Estimates for ideal, clean interfaces

L10 NbIr(101)/cubic CsAu(110) interface by ML-predicted r2SCAN+rVV10 (remark: this method failed a lab check: work of separation) → interface separation energy 1.37 J m⁻²
orthorhombic Bi<sub>2</sub>SiO<sub>5</sub>(100)/PbFCl-type CaHBr(001) interface by ML-predicted r2SCAN+rVV10 → interface separation energy 0.34 J m⁻²
R3m CsGeI3(11-20) on Pnma BaI2(101) by ML-predicted r2SCAN+rVV10 → interface separation energy 0.26 J m⁻²
cubic NaCl(110)/orthorhombic Rb<sub>2</sub>ZnCl<sub>4</sub>(001) interface by ML-predicted r2SCAN+rVV10 → interface separation energy 0.38 J m⁻²